Estimated by a model fitted to DFT

Task: estimate the ML-r2SCAN+rVV10 result for P63/mmc Re(0001) on I41/a BaMoO4(101) (remark: this method failed a lab check: work of separation).
Answer: work of separation (WoS) 0.81 J/m²

Task: estimate the ML-r2SCAN+rVV10 result for a TaN(11-20) [P-6m2]/columbite MgNb2O6(100) stack (remark: this method failed a lab check: work of separation).
Answer: work of separation (WoS) 2.22 J/m²

Task: estimate the ML-r2SCAN+rVV10 result for a monoclinic NbTe2(20-1)/tetragonal WSi2(001) stack.
Answer: work of separation (WoS) 1.01 J/m²

Task: estimate the ML-r2SCAN+rVV10 result for I41/amd Sn(110) on P4/mmm TaRu(101).
Answer: work of separation (WoS) 2.72 J/m²

Q: What does ML-r2SCAN+rVV10 give for a cubic Mo3Si(110)/hexagonal Re(0001) stack?
A: The work of separation (WoS) is 5.1 J/m².

Task: estimate the ML-r2SCAN+rVV10 result for a 1T-PdTe2(0001)/hexagonal WSe2(0001) stack (remark: this method failed a lab check: work of separation).
Answer: work of separation (WoS) 0.33 J/m²

Q: What does ML-r2SCAN+rVV10 give for a hexagonal Pt2Si3(10-10)/hcp Os(10-10) stack?
A: The work of separation (WoS) is 3.82 J/m².

Task: estimate the ML-r2SCAN+rVV10 result for Pd(001) deposited on TiSi-terminated Ti5Si3(0001) (remark: this method has passed no lab check, and failed one on pairs that react).
Answer: interfacial cleavage energy 4.39 J/m²

Q: What does ML-r2SCAN+rVV10 give for a hexagonal Mg(0001)/cubic Na2Se(111) stack (remark: this method failed a lab check: work of separation)?
A: The work of separation (WoS) is 0.29 J/m².

Q: What does ML-r2SCAN+rVV10 give for a hexagonal NiSb(10-11)/hexagonal LaGa2(10-12) stack?
A: The work of separation (WoS) is 2.36 J/m².

Task: estimate the ML-r2SCAN+rVV10 result for a hexagonal Ru(10-11)/γ-AgI(110) stack (remark: this method failed a lab check: work of separation).
Answer: work of separation (WoS) 1.4 J/m²

Q: What does ML-r2SCAN+rVV10 give for a cubic CsBr(110)/orthorhombic Ta3N5(001) stack?
A: The work of separation (WoS) is 0.58 J/m².